Estimates for ideal, clean interfaces

Task: estimate the ML-estimated r²SCAN+rVV10 result for PtTe(0001) (R-3m) on YPt2(111) (Fd-3m).
Answer: interfacial work of separation 1.95 J/m2

Q: What does ML-estimated r²SCAN+rVV10 give for P63/mmc Os(0001) on Pm-3m Cu3Au(111)?
A: The interfacial work of separation is 4.21 J/m2.

Task: estimate the ML-estimated r²SCAN+rVV10 result for Co2FeAl(110) (Fm-3m) on AuI(001) (P4_2/ncm) (remark: this method failed a lab check: work of separation).
Answer: interfacial work of separation 0.85 J/m2

Task: estimate the ML-estimated r²SCAN+rVV10 result for Pd(100) (Fm-3m) on Ru2Si(100) (Pnma).
Answer: interfacial work of separation 4.2 J/m2